Estimated by a model fitted to DFT

{"compound": "Pm-3m SrTiO3(100) on Cmc21 BaZnF4(010)", "method": "surrogate r²SCAN+rVV10", "separation work [J/m2]": 0.81}